Estimates for ideal, clean interfaces

Task: estimate the ML-predicted r2SCAN+rVV10 result for the hexagonal Hf3Al3C5 (0001)/hexagonal WC (11-20) interface.
Answer: work of separation per unit area 3.84 J/m^2

Task: estimate the ML-predicted r2SCAN+rVV10 result for P21/c Pd7Se2(10-1) on Pm-3m LaCd(100).
Answer: work of separation per unit area 3.88 J/m^2

Q: What does ML-predicted r2SCAN+rVV10 give for the bcc Na (100)/hexagonal Ru2B3 (10-10) interface?
A: The work of separation per unit area is 1.57 J/m^2.

Task: estimate the ML-predicted r2SCAN+rVV10 result for a film of Co (0001) on BaO-terminated cubic perovskite-type BaSnO3 (001) (remark: this method failed a lab check: a work of adhesion's change between two substrates).
Answer: interface separation energy 0.83 J/m^2

Task: estimate the ML-predicted r2SCAN+rVV10 result for Fm-3m Co(111) on Pnnm CaCl2(010) (remark: this method failed a lab check: work of separation).
Answer: work of separation per unit area 0.71 J/m^2

Q: What does ML-predicted r2SCAN+rVV10 give for the tetragonal TiAl3 (101)/cubic ZrC (100) interface?
A: The work of separation per unit area is 2.4 J/m^2.

Q: What does ML-predicted r2SCAN+rVV10 give for the hexagonal Re (10-10)/β′-TaRu (111) interface?
A: The work of separation per unit area is 4.75 J/m^2.

Task: estimate the ML-predicted r2SCAN+rVV10 result for the fcc Pt (111)/orthorhombic Ca2Si (100) interface (remark: this method failed a lab check: work of separation).
Answer: work of separation per unit area 2.75 J/m^2

Task: estimate the ML-predicted r2SCAN+rVV10 result for the β-Mn-type Mo3Al2C (110)/monoclinic MgV2O6 (001) interface (remark: this method failed a lab check: work of separation).
Answer: work of separation per unit area 1.95 J/m^2

Task: estimate the ML-predicted r2SCAN+rVV10 result for the trigonal BaMg2As2 (10-11)/cubic PbSe (100) interface.
Answer: work of separation per unit area 0.77 J/m^2

Q: What does ML-predicted r2SCAN+rVV10 give for P6/mmm YCu5(11-21) on Pm-3m HoTl(111)?
A: The work of separation per unit area is 2.52 J/m^2.

Task: estimate the ML-predicted r2SCAN+rVV10 result for Pnma PdSi(011) on Fmmm Cs2P3(111) (remark: this method failed a lab check: work of separation).
Answer: work of separation per unit area 0.74 J/m^2

Q: What does ML-predicted r2SCAN+rVV10 give for a film of Pd (001) on wolframite-type MgWO4 (010) (remark: this method failed a lab check: a work of adhesion's change between two substrates)?
A: The interface separation energy is 0.83 J/m^2.

Task: estimate the ML-predicted r2SCAN+rVV10 result for the L12 Ni3Si (100)/hexagonal ZnO (10-10) interface (remark: this method failed a lab check: work of separation).
Answer: work of separation per unit area 2.15 J/m^2

Task: estimate the ML-predicted r2SCAN+rVV10 result for P63/mcm Hf5Si3(0001) on I4/mmm TaNi2(110).
Answer: work of separation per unit area 4.47 J/m^2

Q: What does ML-predicted r2SCAN+rVV10 give for P6/mmm SrAg5(11-21) on P21/c TaON(100) (remark: this method failed a lab check: work of separation)?
A: The work of separation per unit area is 1.32 J/m^2.

Task: estimate the ML-predicted r2SCAN+rVV10 result for the L12 HfIr3 (110)/hexagonal AuSn (0001) interface.
Answer: work of separation per unit area 3.47 J/m^2

Task: estimate the ML-predicted r2SCAN+rVV10 result for the orthorhombic YGe (001)/cubic Cu3NbSe4 (110) interface (remark: this method failed a lab check: work of separation).
Answer: work of separation per unit area 1.33 J/m^2

Task: estimate the ML-predicted r2SCAN+rVV10 result for Fm-3m Co(100) on P63/mmc BN(0001) (remark: this method failed a lab check: work of separation).
Answer: work of separation per unit area 0.39 J/m^2

Q: What does ML-predicted r2SCAN+rVV10 give for Pm-3m TbMg(111) on F-43m YNiBi(110) (remark: this method failed a lab check: work of separation)?
A: The work of separation per unit area is 2.07 J/m^2.

Task: estimate the ML-predicted r2SCAN+rVV10 result for the anti-ThCr2Si2-type Gd2BiO2 (001)/cubic YZn (100) interface.
Answer: work of separation per unit area 2.71 J/m^2

Task: estimate the ML-predicted r2SCAN+rVV10 result for the trigonal Sc2C (01-11)/rhombohedral BaGeF6 (11-20) interface (remark: this method failed a lab check: work of separation).
Answer: work of separation per unit area 1.64 J/m^2

Q: What does ML-predicted r2SCAN+rVV10 give for the CsCl-type ThTe (110)/tetragonal NbAs (103) interface?
A: The work of separation per unit area is 1.91 J/m^2.

Q: What does ML-predicted r2SCAN+rVV10 give for Pnma Sr3GeO(010) on R-3c AlF3(01-12)?
A: The work of separation per unit area is 1.55 J/m^2.

Q: What does ML-predicted r2SCAN+rVV10 give for the tetragonal NbAs (103)/hexagonal PtSb (10-10) interface?
A: The work of separation per unit area is 1.03 J/m^2.

Q: What does ML-predicted r2SCAN+rVV10 give for the cubic HfRu (100)/orthorhombic Sr2Nb2O7 (010) interface (remark: this method failed a lab check: work of separation)?
A: The work of separation per unit area is 2.73 J/m^2.

Task: estimate the ML-predicted r2SCAN+rVV10 result for P63/mmc Ti(10-10) on Pm-3m CsHgF3(100) (remark: this method failed a lab check: work of separation).
Answer: work of separation per unit area 4.82 J/m^2

Q: What does ML-predicted r2SCAN+rVV10 give for the α-V3S (101)/hexagonal TaB2 (0001) interface?
A: The work of separation per unit area is 4.24 J/m^2.

Q: What does ML-predicted r2SCAN+rVV10 give for the cubic Ge (111)/scheelite-type SrZnF4 (112) interface?
A: The work of separation per unit area is 0.94 J/m^2.

Task: estimate the ML-predicted r2SCAN+rVV10 result for R-3c Zr3O(10-11) on Pm-3m YbIn(100).
Answer: work of separation per unit area 2.59 J/m^2

Q: What does ML-predicted r2SCAN+rVV10 give for P4132 Ta3Al2C(110) on P-6m2 WC(11-20)?
A: The work of separation per unit area is 4.62 J/m^2.

Task: estimate the ML-predicted r2SCAN+rVV10 result for the tetragonal Ti5Te4 (100)/TiO2 (101) (I41/amd) interface (remark: this method failed a lab check: work of separation).
Answer: work of separation per unit area 0.79 J/m^2